{"formula": "amorphous La-Hf-O (cation ratio La:Hf = 81:19)", "xc": "ML-r2SCAN+rVV10", "remark": "a learned potential made the glass", "ΔE_form [eV atom⁻¹]": -3.71}
{"formula": "amorphous Co39Fe47Zr14", "xc": "ML-r²SCAN", "remark": "a learned potential made the glass", "ΔE_form [eV atom⁻¹]": 0.02}
{"formula": "amorphous Se-Ge-As-S (10 at.% Ge, 8 at.% As and 4 at.% S, balance Se)", "xc": "ML-r2SCAN+rVV10", "remark": "a learned potential made the glass", "ΔE_form [eV atom⁻¹]": -0.02}
{"formula": "amorphous Bi56Ta33Ti11 oxide", "xc": "ML-r2SCAN+rVV10", "remark": "a learned potential made the glass", "ΔE_form [eV atom⁻¹]": -2.26}
{"formula": "amorphous Zr-W (41 at.% W, balance Zr)", "xc": "ML-r²SCAN", "remark": "a learned potential made the glass", "ΔE_form [eV atom⁻¹]": 0.24}
{"formula": "amorphous Fe-Nb (29 at.% Nb, balance Fe)", "xc": "ML-r²SCAN", "remark": "a learned potential made the glass", "ΔE_form [eV atom⁻¹]": 0.15}
{"formula": "amorphous Pb45Al33Zr22 oxide", "xc": "ML-r2SCAN+rVV10", "remark": "a learned potential made the glass", "ΔE_form [eV atom⁻¹]": -2.56}
{"formula": "amorphous In66Sc25Si9 oxide", "xc": "ML-r2SCAN+rVV10", "remark": "a learned potential made the glass", "ΔE_form [eV atom⁻¹]": -2.39}
{"formula": "amorphous S-Se-As (35 at.% Se and 14 at.% As, balance S)", "xc": "ML-r2SCAN+rVV10", "remark": "a learned potential made the glass", "ΔE_form [eV atom⁻¹]": 0.06}
{"formula": "amorphous Al₃₁.₁B₈.₉Si₂.₆O₄₁.₉N₁₅.₅", "xc": "ML-r2SCAN+rVV10", "remark": "a learned potential made the glass", "ΔE_form [eV atom⁻¹]": -2.52}
{"formula": "amorphous aluminum tin indium oxide (Al₀.₆₅Sn₀.₃₂In₀.₀₃O₁.₆₆)", "xc": "ML-r2SCAN+rVV10", "remark": "a learned potential made the glass", "ΔE_form [eV atom⁻¹]": -2.62}
{"formula": "amorphous Fe-B-Hf (17 at.% B and 11 at.% Hf, balance Fe)", "xc": "ML-r²SCAN", "remark": "a learned potential made the glass", "ΔE_form [eV atom⁻¹]": -0.01}
{"formula": "amorphous Se-Si-Na (23 at.% Si and 9 at.% Na, balance Se)", "xc": "ML-r2SCAN+rVV10", "remark": "a learned potential made the glass", "ΔE_form [eV atom⁻¹]": -0.38}
{"formula": "amorphous C59Ta41 oxide", "xc": "ML-r2SCAN+rVV10", "remark": "a learned potential made the glass", "ΔE_form [eV atom⁻¹]": -2.53}
{"formula": "amorphous gallium tin tungsten oxide (Ga₀.₄₆Sn₀.₃₇W₀.₁₇O₁.₉₄)", "xc": "ML-r2SCAN+rVV10", "remark": "a learned potential made the glass", "ΔE_form [eV atom⁻¹]": -1.94}
{"formula": "amorphous Si80H20 at 2.604 g/cm³", "xc": "ML-r2SCAN+rVV10", "remark": "a learned potential made the glass", "ΔE_form [eV atom⁻¹]": 0.28}
{"formula": "amorphous indium zinc silicon hafnium oxide (In₀.₇₁Zn₀.₁₃Si₀.₁Hf₀.₀₆O₁.₅₁₅)", "xc": "ML-r2SCAN+rVV10", "remark": "a learned potential made the glass", "ΔE_form [eV atom⁻¹]": -2.04}
{"formula": "amorphous Fe-P-Si (11 at.% P and 4 at.% Si, balance Fe)", "xc": "ML-r²SCAN", "remark": "a learned potential made the glass", "ΔE_form [eV atom⁻¹]": -0.04}
{"formula": "amorphous boron gallium magnesium oxide (B₀.₇Ga₀.₁₉Mg₀.₁₁O₁.₄₄₅)", "xc": "ML-r2SCAN+rVV10", "remark": "a learned potential made the glass", "ΔE_form [eV atom⁻¹]": -2.45}
{"formula": "amorphous titanium tantalum oxide (Ti₀.₅₇Ta₀.₄₃O₂.₂₁₅)", "xc": "ML-r2SCAN+rVV10", "remark": "a learned potential made the glass", "ΔE_form [eV atom⁻¹]": -3.16}
{"formula": "amorphous Co-La (46 at.% La, balance Co)", "xc": "ML-r²SCAN", "remark": "a learned potential made the glass", "ΔE_form [eV atom⁻¹]": 0.03}
{"formula": "amorphous hafnium tellurium tungsten lanthanum oxide (Hf₀.₃₄Te₀.₃W₀.₂La₀.₁₆O₂.₁₂)", "xc": "ML-r2SCAN+rVV10", "remark": "a learned potential made the glass", "ΔE_form [eV atom⁻¹]": -2.64}
{"formula": "amorphous Ni-N-B (29 at.% N and 13 at.% B, balance Ni)", "xc": "ML-r²SCAN", "remark": "a learned potential made the glass", "ΔE_form [eV atom⁻¹]": 0.05}
{"formula": "amorphous ZTO (Sn:Zn = 86:14)", "xc": "ML-r2SCAN+rVV10", "remark": "a learned potential made the glass", "ΔE_form [eV atom⁻¹]": -1.72}